1. ordered AgInSe₀.₅S₁.₅ [C2]: ML-r2SCAN+rVV10 average electron effective mass 0.129 mₑ
2. ErIr(CN)6 [P63/mmc]: ML-r²SCAN average electron effective mass 1.21 mₑ
3. Rb₂C₂ [P6̄2m]: ML-r²SCAN average electron effective mass 0.87 mₑ
4. YAg(SeO₄)₂ [R3̄]: ML-r²SCAN average electron effective mass 0.51 mₑ
5. Ba₂InSbO₆ [P2₁/c]: ML-r²SCAN average electron effective mass 0.275 mₑ
6. Cd₂ZnSe₃ [Cc]: ML-r2SCAN+rVV10, without spin-orbit coupling, over all directions average electron effective mass 0.112 mₑ
7. AgGa₅S₈ [P4̄]: ML-r2SCAN+rVV10 average electron effective mass 0.258 mₑ
8. C₁₂H₁₂Br₄N₂V [P2₁/m]: ML-r2SCAN+rVV10 average electron effective mass 12.9 mₑ
9. C4H10DyN3O12 [P-1]: ML-r2SCAN+rVV10 average electron effective mass 13.0 mₑ
10. Rb₄Sr₂Ca₂W₄AuO₂₀ [C2/c]: ML-r2SCAN+rVV10 average electron effective mass 6.5 mₑ
11. RbGeBr₃ [R3m]: ML-r2SCAN+rVV10 average electron effective mass 0.29 mₑ
12. LaPuCl6 [P-6]: ML-r2SCAN+rVV10 average electron effective mass 18.1 mₑ